ML-r2SCAN+rVV10 gives Ba2P3Zn2 (C2/m) an electron density of states mass of 0.7 m_e.
ML-r2SCAN meta-GGA gives LiBaYS3 (C2/m) an electron density of states mass of 0.6 m_e.
ML-r2SCAN+rVV10 gives C8CuF8N7S2Ta (P21/c) an electron density of states mass of 14 m_e.
ML-r2SCAN+U predicts that Ba2CrO4Cl (R-3) has an electron density of states mass of 4 m_e.
ML-r2SCAN+rVV10 predicts that K2Rb4Li9Ag3Cl18 (C2/m) has an electron density of states mass of 0.5 m_e.
ML-r2SCAN meta-GGA gives F2Gd3NbO4S2 (P1) an electron density of states mass of 5 m_e.
ML-r2SCAN+rVV10 predicts that C4H20I4In6P2Co (P21/c) has an electron density of states mass of 2.4 m_e.
ML-r2SCAN+U predicts that Tb2Co(SO4)2(ZrO3)2 (P-1) has an electron density of states mass of 12 m_e.
ML-r2SCAN+rVV10 gives ordered Ca3Sb1.5P0.5 (P21/c) an electron density of states mass of 0.8 m_e.
ML-r2SCAN+rVV10 predicts that C22H4F10N4O2 (P-1) has an electron density of states mass of 5 m_e.
ML-r2SCAN+U predicts that Sr2CrO4Br (Cmmm) has an electron density of states mass of 4 m_e.
ML-r2SCAN+U gives ZnNiGa4O8 (C2/m) an electron density of states mass of 0.3 m_e.